Machine-learning estimates, not calculations

α-Al2O3 [R-3c], K on Al's site next to Zr on Al's site
functional: ML-HSE06 hybrid DFT
binding energy E_b for K_{Al}[2-] + Zr_{Al}[-] → (K_{Al}-Zr_{Al})[3-] (energy released on pairing): -0.26 eV

HfZrO4 [Pc], Sc on Zr's site next to interstitial O, an ordered alloy
functional: surrogate HSE06 hybrid DFT
binding energy E_b for Sc_{Zr}[-] + O_{i}[0] → (Sc_{Zr}-O_{i})[-] (energy released on pairing): 0.25 eV

anatase titanium(IV) oxide [I4_1/amd], defect pair of a sodium-for-titanium substitution and hydrogen in an interstitial position
functional: surrogate HSE06 hybrid DFT
binding energy E_b for Na_{Ti}[-] + H_{i}[+] → (Na_{Ti}-H_{i})[0] (energy released on pairing): 0.39 eV

3C-carborundum, defect pair of a tellurium-for-carbon substitution and hydrogen in an interstitial position
functional: estimated HSE06 hybrid DFT
binding energy E_b for Te_{C}[2+] + H_{i}[+] → (Te_{C}-H_{i})[3+] (energy released on pairing): -0.7 eV

c-boron nitride, defect pair of a fluorine-for-nitrogen substitution and a fluorine-for-nitrogen substitution
functional: ML-predicted HSE06 hybrid DFT
binding energy E_b for F_{N}[2-] + F_{N}[0] → (F_{N}-F_{N})[2-] (energy released on pairing): 2.07 eV

monoclinic HfO2 [P21/c], Mg on Hf's site next to interstitial O
functional: ML-HSE06 hybrid DFT
binding energy E_b for Mg_{Hf}[0] + O_{i}[0] → (Mg_{Hf}-O_{i})[0] (energy released on pairing): 1.41 eV

zinc telluride, defect pair of a tin-for-zinc substitution and iron in an interstitial position
functional: estimated HSE06 hybrid DFT
binding energy E_b for Sn_{Zn}[2+] + Fe_{i}[0] → (Sn_{Zn}-Fe_{i})[2+] (energy released on pairing): 0.11 eV

2H-MoS2 [P63/mmc], Hf on Mo's site next to interstitial Cu
functional: ML-predicted HSE06 hybrid DFT
binding energy E_b for Hf_{Mo}[-] + Cu_{i}[+] → (Hf_{Mo}-Cu_{i})[0] (energy released on pairing): 0.71 eV

low quartz (silicon(IV) oxide), defect pair of an yttrium-for-silicon substitution and a silicon vacancy
functional: estimated HSE06 hybrid DFT
binding energy E_b for Y_{Si}[+] + V_{Si}[0] → (Y_{Si}-V_{Si})[+] (energy released on pairing): 4.04 eV

magnesium monoxide, defect pair of a carbon-for-oxygen substitution and potassium in an interstitial position
functional: estimated HSE06 hybrid DFT
binding energy E_b for C_{O}[0] + K_{i}[+] → (C_{O}-K_{i})[+] (energy released on pairing): 0.3 eV

2H-tungsten(IV) sulfide, defect pair of a calcium-for-tungsten substitution and a gallium-for-tungsten substitution
functional: ML-HSE06 hybrid DFT
binding energy E_b for Ca_{W}[-] + Ga_{W}[-] → (Ca_{W}-Ga_{W})[2-] (energy released on pairing): 0.48 eV

zinc blende SiGe, defect pair of a palladium-for-silicon substitution and a tungsten-for-germanium substitution, an ordered alloy
functional: ML-estimated HSE06 hybrid DFT
binding energy E_b for neutral pair from neutral constituents (energy released on pairing): 1.69 eV

hexagonal lanthanum sesquioxide, defect pair of a gallium-for-lanthanum substitution and a tin-for-lanthanum substitution
functional: estimated HSE06 hybrid DFT
binding energy E_b for Ga_{La}[2-] + Sn_{La}[3-] → (Ga_{La}-Sn_{La})[5-] (energy released on pairing): -0.13 eV

tetragonal tin(II) oxide, defect pair of a copper-for-tin substitution and a potassium-for-tin substitution
functional: surrogate HSE06 hybrid DFT
binding energy E_b for Cu_{Sn}[+] + K_{Sn}[-] → (Cu_{Sn}-K_{Sn})[0] (energy released on pairing): 0.71 eV

gallium monoarsenide, defect pair of a phosphorus-for-gallium substitution and a silicon-for-arsenic substitution
functional: surrogate HSE06 hybrid DFT
binding energy E_b for P_{Ga}[2+] + Si_{As}[-] → (P_{Ga}-Si_{As})[+] (energy released on pairing): 1.07 eV

beta-trisilicon tetranitride, defect pair of a scandium-for-silicon substitution and a tin-for-silicon substitution
functional: surrogate HSE06 hybrid DFT
binding energy E_b for neutral pair from neutral constituents (energy released on pairing): 0.05 eV

elemental silicon, defect pair of fluorine in an interstitial position and hydrogen in an interstitial position
functional: ML-estimated HSE06 hybrid DFT
binding energy E_b for neutral pair from neutral constituents (energy released on pairing): 2.07 eV

indium monophosphide, defect pair of a silicon-for-phosphorus substitution and carbon in an interstitial position
functional: ML-predicted HSE06 hybrid DFT
binding energy E_b for Si_{P}[-] + C_{i}[2+] → (Si_{P}-C_{i})[+] (energy released on pairing): 1.58 eV

monoclinic gallium sesquioxide, defect pair of a barium-for-gallium substitution and a phosphorus-for-gallium substitution
functional: ML-estimated HSE06 hybrid DFT
binding energy E_b for neutral pair from neutral constituents (energy released on pairing): 3.22 eV

gallium mononitride, defect pair of a magnesium-for-gallium substitution and an yttrium-for-gallium substitution
functional: estimated HSE06 hybrid DFT
binding energy E_b for Mg_{Ga}[-] + Y_{Ga}[0] → (Mg_{Ga}-Y_{Ga})[-] (energy released on pairing): 0.01 eV

zinc-blende GaP [F-43m], Hf on Ga's site next to Mn on Ga's site
functional: ML-HSE06 hybrid DFT
binding energy E_b for Hf_{Ga}[+] + Mn_{Ga}[2-] → (Hf_{Ga}-Mn_{Ga})[-] (energy released on pairing): 0.84 eV

rhombohedral lanthanum aluminium oxide [R-3c], defect pair of a tin-for-lanthanum substitution and the oxygen self-interstitial
functional: ML-predicted HSE06 hybrid DFT
binding energy E_b for neutral pair from neutral constituents (energy released on pairing): 1.17 eV

baddeleyite (zirconium(IV) oxide), defect pair of a selenium-for-oxygen substitution and a tellurium-for-oxygen substitution
functional: estimated HSE06 hybrid DFT
binding energy E_b for Se_{O}[2+] + Te_{O}[2+] → (Se_{O}-Te_{O})[4+] (energy released on pairing): 0.77 eV

rutile tin(IV) oxide [P4_2/mnm], defect pair of a germanium-for-tin substitution and a lanthanum-for-tin substitution
functional: surrogate HSE06 hybrid DFT
binding energy E_b for Ge_{Sn}[0] + La_{Sn}[-] → (Ge_{Sn}-La_{Sn})[-] (energy released on pairing): 0.27 eV